BaGe(PO$_{4}$)$_{2}$ (space group No. 12) by ML-r2SCAN => static dielectric constant 9.1
CsCa$_{12}$V$_{7}$OsO$_{35}$ (space group No. 12) by ML-r2SCAN => static dielectric constant 13.2
HfPo$_{7}$O$_{16}$ (space group No. 15) by ML-r2SCAN => static dielectric constant 54.8
GdNi$_{2}$AsN$_{4}$O$_{16}$ (space group No. 141) by ML-PBEsol+U => static dielectric constant 7.4